Estimates for ideal, clean interfaces

At the ML-estimated r2SCAN+rVV10 level, monoclinic Ni3Sn4 (20-1) on a tetragonal Ag2BaGeS4 (100) substrate (remark: this method failed a lab check: work of separation) shows a work per unit area to separate the interface into two free surfaces of 0.9 J/m2.
According to ML-estimated r2SCAN+rVV10, the YPO4 (100) (zircon structure)/Ir (001) interface (remark: this method failed a lab check: a work of adhesion's change between two substrates) has a reversible work per unit area to separate the interface into two free surfaces of 1 J/m2.
According to ML-estimated r2SCAN+rVV10, P4/nmm BaHI(001) on I4/mmm Ca4Bi2O(001) has a work per unit area to separate the interface into two free surfaces of 0.5 J/m2.
According to ML-estimated r2SCAN+rVV10, orthorhombic Ca3GeO (121) on a tetragonal CaO2 (001) substrate has a work per unit area to separate the interface into two free surfaces of 3 J/m2.
At the ML-estimated r2SCAN+rVV10 level, F-43m CdSe(110) on F-43m CuI(100) shows a work per unit area to separate the interface into two free surfaces of 0.4 J/m2.
According to ML-estimated r2SCAN+rVV10, rhombohedral SnSb2Te4 (0001) on a monoclinic HfZrO4 (001) [ferroelectric hafnia (100)] substrate has a work per unit area to separate the interface into two free surfaces of 0.3 J/m2.
At the ML-estimated r2SCAN+rVV10 level, cubic PbSe (110) on a monoclinic Ga2Se3 (010) substrate shows a work per unit area to separate the interface into two free surfaces of 0.6 J/m2.
According to ML-estimated r2SCAN+rVV10, cubic Li3Sb (100) on an orthorhombic antiperovskite Sr3SiO (010) substrate has a work per unit area to separate the interface into two free surfaces of 1.3 J/m2.
According to ML-estimated r2SCAN+rVV10, bcc Mo (110) on a trigonal Sb2Te (0001) substrate has a work per unit area to separate the interface into two free surfaces of 2.1 J/m2.
According to ML-estimated r2SCAN+rVV10, R-3m SrZrN2(10-14) on R-3m RbTmS2(10-14) has a work per unit area to separate the interface into two free surfaces of 0.9 J/m2.
According to ML-estimated r2SCAN+rVV10, hexagonal WB2 (0001) on a trigonal MgBe2N2 (0001) substrate (remark: this method failed a lab check: work of separation) has a work per unit area to separate the interface into two free surfaces of 4.1 J/m2.
According to ML-estimated r2SCAN+rVV10, the MoB2 (10−14) (rhombohedral MoB2 structure)/Ru (0001) interface (remark: this method has passed no lab check, and failed one on pairs that react) has a reversible work per unit area to separate the interface into two free surfaces of 4.3 J/m2.
At the ML-estimated r2SCAN+rVV10 level, tetragonal Ta2Si (101) on a hexagonal TiB2 (10-11) substrate shows a work per unit area to separate the interface into two free surfaces of 4.3 J/m2.
According to ML-estimated r2SCAN+rVV10, hexagonal Ni3N (0001) on a tetragonal CoPt (001) substrate has a work per unit area to separate the interface into two free surfaces of 4.4 J/m2.
According to ML-estimated r2SCAN+rVV10, β′-TaRu (101) on an orthorhombic AuSn4 (010) substrate has a work per unit area to separate the interface into two free surfaces of 2.6 J/m2.
At the ML-estimated r2SCAN+rVV10 level, cubic PbTiO3 (110) on a tetragonal KInTe2 (211) substrate shows a work per unit area to separate the interface into two free surfaces of 0.6 J/m2.